Predictions of a model fitted to DFT for known or invented materials (not calculations)

According to ML-r²SCAN, monoclinic ZrNi3Cu9 (C2/m) has a plasma frequency of 3.92 eV. According to ML-r²SCAN, Sr4Ba3Sb (Pmm2) has a plasma frequency of 1.16 eV. According to ML-r²SCAN, orthorhombic Zr6RhN4 (Cmcm) has a plasma frequency of 3.28 eV. At the ML-r²SCAN level, Nb5Ir2In4 (Pbam) shows a plasma frequency of 2.70 eV. According to ML-r²SCAN, hexagonal Hf5Rh3 (P6_3/mcm) has a plasma frequency of 2.68 eV. According to ML-r²SCAN, tetragonal Mg3Ru2Zn (P4/mmm) has a plasma frequency of 4.89 eV. According to ML-r²SCAN, orthorhombic Hf2TiPd3 (Cmmm) has a plasma frequency of 4.47 eV. At the ML-r²SCAN level, hexagonal Zr2Ni3Ge (P6_3/mmc) shows a plasma frequency of 2.82 eV. At the ML-r²SCAN level, La12InCuNi2Hg2 (P21/m) shows a plasma frequency of 1.65 eV. According to ML-r²SCAN, V2Se (C2/m) has a plasma frequency of 1.48 eV. At the ML-r²SCAN level, La3Co4Sb2As2Pt4 (P21/m) shows a plasma frequency of 2.36 eV. At the ML-r²SCAN level, V3SnC (Cmcm) shows a plasma frequency of 2.37 eV. According to ML-r²SCAN+rVV10, tetragonal La12Ta4Nb3Bi6Te9 (P4/mmm) has a plasma frequency of 2.41 eV. At the ML-r²SCAN level, orthorhombic Sr2RhPdSn4 (Amm2) shows a plasma frequency of 4.32 eV. According to ML-r²SCAN, tetragonal MgTlCoPd6Pt3 (I4mm) has a plasma frequency of 4.29 eV. According to ML-r²SCAN, La3PdP8 (R3m) has a plasma frequency of 1.97 eV.